| Crystal | Method | Remark | Effective work function [eV] |
|---|---|---|---|
| crystalline Nb3ScC4 deposited on ZrO2 | ML-r²SCAN | a learned potential made the glass; this method failed a lab check | 4.00 |
| crystalline Zr3YN4 on amorphous ZrO2 with 7 O/nm² between them | ML-r²SCAN | a learned potential made the glass; this method failed a lab check | 4.11 |
| crystalline Ta3NbC4 on amorphous HfO2 | ML-r²SCAN | a learned potential made the glass; this method failed a lab check | 3.95 |
| ZrV deposited on Al2O3 | ML-r²SCAN | a learned potential made the glass; this method failed a lab check | 3.61 |